# Surrogate-model predictions for possibly hypothetical materials (not simulated directly)

calcium magnesium silicide (CaMgSi) in Pnma, Li incorporated on the Mg sublattice (Li_Mg) by ML-DD-RSH-CAM (remark: further charges may be stable) → (0/-) charge transition level above the VBM 0.00 eV